ML-r2SCAN+rVV10 with HSE06 band edges gives a Be (0001) (P63/mmc)/MgB4 (100) (Pnma) stack (remark: this method failed a lab check) an n-type barrier height of 1.17 eV.